Task: estimate the ML-r2SCAN shifted to the HSE06 gap result for arsenopyrite-type RuSbS.
Answer: efficiency of an ideal solar cell 0.5 μm thick by direct absorption 22.9 %

Q: What does ML-r2SCAN+rVV10 give for RbSbS2 (Cc, no. 9) (at 300 K)?
A: The frequency below which heat is carried (50%) is 27.0 cm-1.

Q: What does ML-r2SCAN+rVV10 give for Al(001) on an YVO4(100) (zircon structure) substrate (remark: this method failed a lab check)?
A: The work of adhesion (at most twice the metal's surface energy) is 0.85 J/m².

Task: estimate the ML-HSE06, of the electrons alone, at long wavelengths result for Ra2CdO3 (C2/c, no. 15).
Answer: refractive index 2.01

Q: What does ML-r2SCAN give for Y2Hf6ScTa3C6 (Pmma, no. 51)?
A: The Poisson ratio is 0.237.

Q: What does ML-r2SCAN give for NaAuGa2O4 (P-6m2)?
A: The vibrational free energy (298 K) is 34 meV/atom.

Q: What does ML-HSE06 give for C6H12Br2GeSe2 (Cmc21)?
A: The reflectance below the gap is 0.099.

Q: What does ML-r2SCAN give for TbMg3Al8 (R3m, no. 160)?
A: The Young's modulus is 94 GPa.

Q: What does ML-r2SCAN give for C36H26S4 (Pm, no. 6)?
A: The vibrational free energy (200 K) is 198.3 meV/atom.

Task: estimate the ML-r2SCAN result for Zn9Mo3WO21 (I-4m2, no. 119) (at 300 K).
Answer: frequency below which heat is carried (90%) 182 cm-1

Q: What does ML-r2SCAN and r2SCAN+rVV10 give for MgZn8P2Se6 (Imm2, no. 44)?
A: The refractive index is 2.58.

Task: estimate the ML-r2SCAN result for Cu2CrBiO4 (P-3m1, no. 164) (at 300 K).
Answer: median free path (heat carriers) 101 nm

Q: What does ML-r2SCAN give for CaRhSrGa2 (P4/nmm)?
A: The interband ε2 (5 eV) is 4.09.

Q: What does ML-r2SCAN+rVV10 shifted to the HSE06 gap give for C10H18AgN3O6 (P-1, no. 2)?
A: The onset of direct absorption at 1 per μm is 4.34 eV.

Task: estimate the ML-r2SCAN+U result for Cu2Se3O8 (C2/c, no. 15).
Answer: distance to the next conduction band of its spin 0.01 eV

Q: What does ML-r2SCAN shifted to the HSE06 gap + spin-orbit coupling give for Na2PbF4 (Pbam)?
A: The refractive index at long wavelengths is 1.597.

Task: estimate the ML-r2SCAN result for Cu2MnInTe4 (I-42m, no. 121).
Answer: longitudinal sound speed 3.45 km/s

Q: What does ML-r2SCAN give for CaYMn2CrWC4 (P3m1, no. 156)?
A: The Poisson ratio is 0.249.

Q: What does ML-r2SCAN give for KNb2Te4 (C2/m, no. 12)?
A: The density is 5.80 g/cm³.

Q: What does ML-r2SCAN+rVV10 shifted to the HSE06 gap give for EuLi2S2 (C2/m, no. 12)?
A: The direct absorption at 589 nm is 2.5 per μm.

Q: What does ML-r2SCAN+rVV10 give for a hexagonal NbSi2(10-10)/tetragonal CuBSe2(101) junction?
A: The interface dipole is -0.81 eV.

Task: estimate the ML-r2SCAN+rVV10 result for Fe(110) on a W-terminated W2B(001) (CuAl2 structure) substrate.
Answer: spacing 2.14 Å

Task: estimate the ML-r2SCAN+U+rVV10 shifted to the HSE06 gap result for Ti9PS2Br12F9 (P-1, no. 2).
Answer: birefringence at 589 nm 0.43

Q: What does ML-r2SCAN give for Pd3Mg4Sb (Pmmm, no. 47)?
A: The interband ε2 (0.75 eV) is 53.